Crystal; Theory; Result
AlP(100) [F-43m]/GeTe(11-20) [R3m] interface; ML-r2SCAN+rVV10 with HSE06 band edges; ΔEv (AlP relative to GeTe) -1.44 eV
Fm-3m Li2Te(111) on P-3m1 La2O2Se(0001); ML-r2SCAN+rVV10 with HSE06 band edges; ΔEv (Li2Te relative to La2O2Se) 0.41 eV
BN(110) [F-43m]/Al2O3(0001) [R-3c] interface; ML-r2SCAN+rVV10 with HSE06 band edges; ΔEv (BN relative to Al2O3) 0.62 eV
RbI(100) [Fm-3m]/Si(110) [Fd-3m] interface, coincidence cell 4; ML-r2SCAN+rVV10 with HSE06 band edges; ΔEv (RbI relative to Si) -1.99 eV
AgSbF6(110) [Ia-3]/CuInSe2(110) [I-42d] interface; ML-r2SCAN+rVV10 with HSE06 band edges; ΔEv (AgSbF6 relative to CuInSe2) -2.14 eV
AlPO4(10-10) [P3121]/6H SiC(0001)B interface; ML-r2SCAN+rVV10 with HSE06 band edges; ΔEv (AlPO4 relative to SiC) -4.38 eV
R-3m CuGaO2(01-12) on I-42d AgAlTe2(110); ML-r2SCAN+rVV10 with HSE06 band edges; ΔEv (CuGaO2 relative to AgAlTe2) -0.91 eV
F-43m BeTe(110) on R-3 CaMgC2O6(10-11); ML-r2SCAN+rVV10 with HSE06 band edges; ΔEv (BeTe relative to CaMgC2O6) 3.95 eV
CdO(100) [Fm-3m]/SiC(110) [F-43m] interface; ML-r2SCAN+rVV10 with HSE06 band edges; ΔEv (CdO relative to SiC) -1.03 eV
MgS(100) [Fm-3m]/CaMg2Bi2(0001) [P-3m1] interface; ML-r2SCAN+rVV10 with HSE06 band edges; ΔEv (MgS relative to CaMg2Bi2) -3.08 eV
P2/c ScNbO4(110) on P63/mmc BaAgP(10-10); ML-r2SCAN+rVV10 with HSE06 band edges; ΔEv (ScNbO4 relative to BaAgP) -4.39 eV
Xe(110) [Fm-3m]/SnO2(101) [P42/mnm] interface; ML-r2SCAN+rVV10 with HSE06 band edges; ΔEv (Xe relative to SnO2) 0.14 eV
CsCl(110) [Pm-3m]/Ag2GeS3(010) [Cmc21] interface; ML-r2SCAN+rVV10 with HSE06 band edges; ΔEv (CsCl relative to Ag2GeS3) -2.02 eV
ZnF2(101) [P42/mnm]/Al2O3(0001) [R-3c] interface; ML-r2SCAN+rVV10 with HSE06 band edges; ΔEv (ZnF2 relative to Al2O3) -1.58 eV
P-3m1 SnS2(0001) on P42/mnm GeO2(100); ML-r2SCAN+rVV10 with HSE06 band edges; ΔEv (SnS2 relative to GeO2) 2.28 eV
PtS(100) [P42/mmc]/CaH2(001) [Pnma] interface; ML-r2SCAN+rVV10 with HSE06 band edges; ΔEv (PtS relative to CaH2) 1.80 eV